A fitted model's guesses for materials that may not exist (not simulated directly)

At the ML-HSE06 level, the (101) surface of SrWO4 (I41/amd) (from the bulk band edges) shows an ionization energy of 6.81 eV.
At the ML-r2SCAN+rVV10 level, 56.1HfO₂–17Sc₂O₃–26.9ZnO glass (mol%) (remark: a learned potential made the glass) shows a Young's modulus of 134 GPa.